Estimates for ideal, clean interfaces

We ran estimated r2SCAN+rVV10 on the Ir(110)/CaMg2As2(0001) interface (remark: this method failed a lab check: work of separation) and found that its work of separation (WoS) is 2.9 J/m^2.

When R32 Ni3Se2(11-20) on Fm-3m Pb(111) is calculated with estimated r2SCAN+rVV10, the work of separation (WoS) is 2 J/m^2.

When the TiSi2(010) [Fddd]/In6WO12(0001) interface is calculated with estimated r2SCAN+rVV10 (remark: this method failed a lab check: work of separation), the work of separation (WoS) is 1.5 J/m^2.

When the CaAgP(0001)/KPrS2(0001) interface is calculated with estimated r2SCAN+rVV10, the work of separation (WoS) is 0.8 J/m^2.